Estimates for ideal, clean interfaces

formula; functional; work of separation (WoS) [J/m^2]
tetragonal FePd(101)/TaN(10-10) (P-6m2); estimated r2SCAN+rVV10; 2.2